# Approximate values from a learned model for real and hypothetical materials

β-Ga1.75In0.25O3–β-Ga1.5In0.5O3 heterointerface, coherently strained to (−201)-oriented β-Al0.25In0.25Ga1.5O3
functional: an ML model of a dielectric-dependent hybrid with spin–orbit coupling
remark: this method failed a lab check
conduction band offset (β-In0.5Ga1.5O3 relative to β-In0.25Ga1.75O3): -0.08 eV

NbS3 in #14, As_S
functional: ML-HSE
remark: further charges may be stable
charge-state transition level (0/+) referenced to the VBM: 0.45 eV